These calculated values have been blurred a little, so none is exact.

The approximate hybrid DFT (HSE06) data give the binding energy for neutral defects (positive = bound) for the silicon–vacancy complex (Si_Ga–V_In) in IGZO (InGaZnO4) (P2/m, no. 10, ordered mixed crystal) (remark: Si_Ga–v_In(0) can rearrange into a lower defect; Si_Ga–v_In can rearrange into a lower defect; the host may rearrange around v_In(0)) as 2.1 eV.
Density functional theory with approximate hybrid DFT (HSE06) puts the binding energy for neutral defects (positive = bound) for the oxygen–scandium complex (O_N–Sc_Al) in 2H-aluminum nitride at 0.8 eV.
Using approximate hybrid DFT (HSE06), we find that the binding energy for neutral defects (positive = bound) for the beryllium–tin complex (Be_Ga–Sn_Ga) in monoclinic gallium oxide is 3.46 eV.
For reference, the approximate hybrid DFT (HSE06) binding energy for neutral defects (positive = bound) for the beryllium–fluorine complex (Be_Si–F_i) in 4H-silicon carbide (remark: Be_Si–F_i can rearrange into a lower defect) is 4.65 eV.
Result for the fluorine–indium complex (F_O–In_Sn) in cassiterite (tin dioxide), approximate hybrid DFT (HSE06) level, binding energy for neutral defects (positive = bound): about 3.05 eV.
The approximate hybrid DFT (HSE06) prediction for the binding energy for neutral defects (positive = bound) of the fluorine–niobium complex (F_O–Nb_Ti) in rutile titanium dioxide (P42/mnm, no. 136) (remark: sensitive to the host's soft mode) is 0.03 eV.
Property: binding energy for neutral defects (positive = bound); system: Mg on Zn's site next to Zn on Ga's site in InGaZnO4 (P2/m, an ordered alloy); approximate hybrid DFT (HSE06) value: 0.2 eV.
Result for an antimony-vacancy complex (Sb_Ge–V_Ge) in diamond-cubic germanium, approximate hybrid DFT (HSE06) level, binding energy for neutral defects (positive = bound): about 1.31 eV.
The binding energy for neutral defects (positive = bound) that approximate hybrid DFT (HSE06) assigns to the fluorine–nitrogen complex (F_O–N_O) in α-quartz germanium dioxide (P3121, no. 152) (remark: F_O–N_O(0) has rearranged away from the named sites) is 3.85 eV.
With exchange and correlation described by approximate hybrid DFT (HSE06), the binding energy for neutral defects (positive = bound) for the calcium–copper complex (Ca_Hf–Cu_i) in monoclinic hafnium oxide (P21/c, no. 14) (remark: the host may rearrange around Ca_Hf(0)) is about 6.72 eV.
Entry for the carbon–oxygen complex (C_Si–O_i) in beta-silicon nitride (P63/m, no. 176) (remark: C_Si–O_i(0) can rearrange into a lower defect; C_Si–O_i can rearrange into a lower defect): approximate hybrid DFT (HSE06) binding energy for neutral defects (positive = bound) = about 1.4 eV.
Here the binding energy for neutral defects (positive = bound) for Al on Si's site next to interstitial Cr in diamond cubic Si (Fd-3m) is given by approximate hybrid DFT (HSE06) as 1.59 eV.
Density functional theory with approximate hybrid DFT (HSE06) puts the binding energy for neutral defects (positive = bound) for the silicon–vacancy complex (Si_Sc–V_Sc) in bixbyite scandium oxide at 4.55 eV.
The binding energy for neutral defects (positive = bound) that approximate hybrid DFT (HSE06) assigns to the fluorine–oxygen complex (F_i–O_i) in diamond-cubic germanium (Fd-3m, no. 227) is 0.44 eV.
